Estimated by a model fitted to DFT

Ru(0001) grown on GdVO4(100) was studied in surrogate r2SCAN+rVV10 (remark: this method failed a lab check: work of separation), where its work of separation equals 1.2 J/m².
P42/mnm MoO2(101) on P63/mmc MoSe2(0001) was studied in surrogate r2SCAN+rVV10 (remark: this method failed a lab check: work of separation), where its work of separation equals 0.68 J/m².
LiPd(0001) grown on AuZn(111) was studied in surrogate r2SCAN+rVV10, where its work of separation equals 2.59 J/m².
Within surrogate r2SCAN+rVV10, HgCdTe2(100) [zincblende (110)] grown on MgF2(110) is found to have a work of separation of 0.52 J/m².